Surrogate-model predictions

compound	method	work of separation (WoS) [J/m²]
Ag2SeO4(001) covered by ZnSiO3(100)	estimated r2SCAN+rVV10	0.99